Properties predicted by machine learning:

When ScHf2W3 in P4/mmm, no. 123 is calculated with ML-r²SCAN, the cohesive energy with spin-orbit coupling is 6.39 eV/atom.

When Ba2Ag2Zn3 in C2/m, no. 12 is calculated with ML-r²SCAN, the permittivity at 633 nm (ε1) is -8.2.